# ML estimates for real and hypothetical materials (not calculations)

ML-DFT-r2SCAN run on stack with a mixed oxide of niobium (75%) and indium (25%) between amorphous SiO2 and amorphous HfO2 (remark: a learned potential made the glass; this method failed a lab check; the HfO2 is largely crystalline) finished: ΔVt = -0.177 V
ML-DFT-r2SCAN run on amorphous SiO2/HfO2 interface modified by a layer of silver oxide (remark: a learned potential made the glass; this method failed a lab check; the HfO2 is largely crystalline) finished: ΔVt = -0.945 V
ML-DFT-r2SCAN run on amorphous SiO2/HfO2 interface modified by a layer of tantalum oxide (remark: a learned potential made the glass; this method failed a lab check; the HfO2 is largely crystalline) finished: ΔVt = -0.220 V
ML-DFT-r2SCAN run on amorphous SiO2/HfO2 with an oxide layer of 75% Ta and 25% Y (remark: a learned potential made the glass; this method failed a lab check; the HfO2 is largely crystalline) finished: ΔVt = -0.167 V
ML-DFT-r2SCAN run on stack with a mixed oxide of beryllium (50%) and tungsten (50%) between amorphous SiO2 and amorphous HfO2 (remark: a learned potential made the glass; this method failed a lab check; the HfO2 is largely crystalline) finished: ΔVt = 0.010 V
ML-DFT-r2SCAN run on stack with a mixed oxide of yttrium (50%) and zirconium (50%) between amorphous SiO2 and amorphous HfO2 (remark: a learned potential made the glass; this method failed a lab check; the HfO2 is largely crystalline) finished: ΔVt = -0.230 V
ML-DFT-r2SCAN run on stack with a mixed oxide of dysprosium (50%) and ytterbium (50%) between amorphous SiO2 and amorphous HfO2 (remark: a learned potential made the glass; this method failed a lab check; the HfO2 is largely crystalline) finished: ΔVt = -0.339 V
ML-DFT-r2SCAN run on amorphous SiO2/HfO2 with an oxide layer of 75% Al and 25% Ge (remark: a learned potential made the glass; this method failed a lab check; the HfO2 is largely crystalline) finished: ΔVt = 0.176 V
ML-DFT-r2SCAN run on stack with a mixed oxide of tin (75%) and tantalum (25%) between amorphous SiO2 and amorphous HfO2 (remark: a learned potential made the glass; this method failed a lab check; the HfO2 is largely crystalline) finished: ΔVt = -0.092 V
ML-DFT-r2SCAN run on amorphous SiO2/HfO2 with a mixed-oxide dipole layer (50% P, 50% V, 10.9×10¹⁴ cations/cm²) (remark: a learned potential made the glass; this method failed a lab check; the HfO2 is largely crystalline) finished: ΔVt = -0.387 V
ML-DFT-r2SCAN run on amorphous SiO2/HfO2 interface modified by a layer of gallium oxide (remark: a learned potential made the glass; this method failed a lab check; the HfO2 is largely crystalline) finished: ΔVt = 0.134 V
ML-DFT-r2SCAN run on stack with a mixed oxide of sodium (75%) and tantalum (25%) between amorphous SiO2 and amorphous HfO2 (remark: a learned potential made the glass; this method failed a lab check; the HfO2 is largely crystalline) finished: ΔVt = -1.332 V
ML-DFT-r2SCAN run on stack with a mixed oxide of titanium (75%) and gadolinium (25%) between amorphous SiO2 and amorphous HfO2 (remark: a learned potential made the glass; this method failed a lab check; the HfO2 is largely crystalline) finished: ΔVt = -0.142 V
ML-DFT-r2SCAN run on amorphous SiO2/HfO2 with an oxide layer of 75% Ba and 25% C (remark: a learned potential made the glass; this method failed a lab check; the HfO2 is largely crystalline) finished: ΔVt = -1.288 V
ML-DFT-r2SCAN run on amorphous SiO2/HfO2 with an oxide layer of 50% Dy and 50% Lu (remark: a learned potential made the glass; this method failed a lab check; the HfO2 is largely crystalline) finished: ΔVt = -0.309 V
ML-DFT-r2SCAN run on stack with a mixed oxide of terbium (75%) and praseodymium (25%) between amorphous SiO2 and amorphous HfO2 (remark: a learned potential made the glass; this method failed a lab check; the HfO2 is largely crystalline) finished: ΔVt = -0.470 V
ML-DFT-r2SCAN run on stack with a mixed oxide of cerium (50%) and niobium (50%) between amorphous SiO2 and amorphous HfO2 (remark: a learned potential made the glass; this method failed a lab check; the HfO2 is largely crystalline) finished: ΔVt = -0.437 V
ML-DFT-r2SCAN run on stack with a mixed oxide of vanadium (75%) and radium (25%) between amorphous SiO2 and amorphous HfO2 (remark: a learned potential made the glass; this method failed a lab check; the HfO2 is largely crystalline) finished: ΔVt = -0.601 V
ML-DFT-r2SCAN run on stack with a mixed oxide of beryllium (75%) and titanium (25%) between amorphous SiO2 and amorphous HfO2 (remark: a learned potential made the glass; this method failed a lab check; the HfO2 is largely crystalline) finished: ΔVt = 0.117 V
ML-DFT-r2SCAN run on stack with a mixed oxide of cerium (50%) and vanadium (50%) between amorphous SiO2 and amorphous HfO2 (remark: a learned potential made the glass; this method failed a lab check; the HfO2 is largely crystalline) finished: ΔVt = -0.439 V
ML-DFT-r2SCAN run on amorphous SiO2/HfO2 with an oxide layer of 50% Po and 50% Ra (remark: a learned potential made the glass; this method failed a lab check; the HfO2 is largely crystalline) finished: ΔVt = -1.317 V
ML-DFT-r2SCAN run on amorphous SiO2/HfO2 with an oxide layer of 75% Sr and 25% Sm (remark: a learned potential made the glass; this method failed a lab check; the HfO2 is largely crystalline) finished: ΔVt = -1.026 V
ML-DFT-r2SCAN run on stack with a mixed oxide of cerium (50%) and dysprosium (50%) between amorphous SiO2 and amorphous HfO2 (remark: a learned potential made the glass; this method failed a lab check; the HfO2 is largely crystalline) finished: ΔVt = -0.445 V
ML-DFT-r2SCAN run on amorphous SiO2/HfO2 with an oxide layer of 75% Yb and 25% Ce (remark: a learned potential made the glass; this method failed a lab check; the HfO2 is largely crystalline) finished: ΔVt = -0.298 V
ML-DFT-r2SCAN run on amorphous SiO2/HfO2 with an oxide layer of 50% Ga and 50% Sn (remark: a learned potential made the glass; this method failed a lab check; the HfO2 is largely crystalline) finished: ΔVt = 0.045 V
ML-DFT-r2SCAN run on amorphous SiO2/HfO2 with an oxide layer of 75% Ag and 25% Ta (remark: a learned potential made the glass; this method failed a lab check; the HfO2 is largely crystalline) finished: ΔVt = -0.857 V
ML-DFT-r2SCAN run on amorphous SiO2/HfO2 with an oxide layer of 75% Ga and 25% Zr (remark: a learned potential made the glass; this method failed a lab check; the HfO2 is largely crystalline) finished: ΔVt = 0.078 V
ML-DFT-r2SCAN run on stack with a mixed oxide of gadolinium (75%) and calcium (25%) between amorphous SiO2 and amorphous HfO2 (remark: a learned potential made the glass; this method failed a lab check; the HfO2 is largely crystalline) finished: ΔVt = -0.592 V
ML-DFT-r2SCAN run on amorphous SiO2/HfO2 with an oxide layer of 75% Zr and 25% La (remark: a learned potential made the glass; this method failed a lab check; the HfO2 is largely crystalline) finished: ΔVt = -0.257 V
ML-DFT-r2SCAN run on stack with a mixed oxide of calcium (50%) and dysprosium (50%) between amorphous SiO2 and amorphous HfO2 (remark: a learned potential made the glass; this method failed a lab check; the HfO2 is largely crystalline) finished: ΔVt = -0.663 V
ML-DFT-r2SCAN run on stack with a mixed oxide of molybdenum (50%) and phosphorus (50%) between amorphous SiO2 and amorphous HfO2 (remark: a learned potential made the glass; this method failed a lab check; the HfO2 is largely crystalline) finished: ΔVt = -0.358 V